By comparison, the ML-estimated stiffness coefficient C44 of RbCl0.44I0.56 is 5.1 GPa.

Be2SnS4 [R-3] is characterized by an ML-estimated stiffness coefficient C44 of 54 GPa.